Machine-learning estimates, not calculations

estimated r2SCAN+rVV10 run on cubic silver(100)/cubic SrPd2(110) finished: work of separation W_sep = 2.04 J/m^2
estimated r2SCAN+rVV10 run on cubic Ti3AlC(100)/tantalum nitride (10-10) (P-62m) finished: work of separation W_sep = 3.99 J/m^2
estimated r2SCAN+rVV10 run on hexagonal erbium(10-11)/tetragonal Ca4Sb2O(001) (remark: this method failed a lab check: work of separation) finished: work of separation W_sep = 1.16 J/m^2
estimated r2SCAN+rVV10 run on Pm-3m CoGa(110) on Fm-3m NiSi2(111) finished: work of separation W_sep = 2.57 J/m^2
estimated r2SCAN+rVV10 run on Pnma Ir2Si(010) on Fm-3m NbC(100) finished: work of separation W_sep = 3.05 J/m^2
estimated r2SCAN+rVV10 run on cubic NiMnSb(111)/cubic actinium dihydride (111) finished: work of separation W_sep = 2.11 J/m^2
estimated r2SCAN+rVV10 run on cubic erbium antimonide (100)/cubic iron(II,III) oxide (100) finished: work of separation W_sep = 2.02 J/m^2
estimated r2SCAN+rVV10 run on β-NaFeO2-structured magnesium silicon nitride (100) with a nickel(111) overlayer (remark: this method failed its lab check) finished: work of separation W_sep = 2.39 J/m^2
estimated r2SCAN+rVV10 run on P63/mmc Os(10-10) on I4/mcm CoSn2(100) finished: work of separation W_sep = 3.04 J/m^2
estimated r2SCAN+rVV10 run on cubic strontium selenide (100)/orthorhombic magnesium orthosilicate (010) finished: work of separation W_sep = 0.96 J/m^2
estimated r2SCAN+rVV10 run on orthorhombic platinum digermanide (010)/tetragonal AgIn5Se8(001) (remark: this method failed a lab check: work of separation) finished: work of separation W_sep = 0.62 J/m^2
estimated r2SCAN+rVV10 run on rhombohedral nickel subsulfide (10-11)/cubic TbHg(110) finished: work of separation W_sep = 2.31 J/m^2